Estimates, from a fitted model

compound | ML-estimated C_11 [GPa]
Si₁₂Zr = 170
Co₀.₀₉₁₂Ni₂.₉₄₈₈Al₀.₈₈Ta₀.₀₈ = 240
BiO (Fm3̄m, No. 225) = 180
Hf0.7Y0.3O1.909 = 330
Cu₃Fe₂O₁₂Si₃ = 230
Gd₂FeAl₁.₆N₂.₄Si₂ = 260
SnC = 260
HfInSb = 140
Dy3Zn3Ga2 = 130
BGa₃P₄ = 160
CoO₉P₂Sr₃ = 150
CaIrMnO₆ = 220
Pd₂Pt = 290
ordered K₁.₅Li₀.₅CrO₄ = 52
Na3Mg3AlF12 = 110
SiZr₃ = 200
Ni₆Pr = 200
Br₄I₆SSn₅ = 24
Ho₀.₉₄Yb₀.₀₆Co₂B₂C = 320
Ir₂Si₃ = 370
Pr0.08La0.92Mg3 = 62
Br₃CoRb = 30
TlFeW₁.₈Cr₀.₂O₈ = 130
N₂S = 14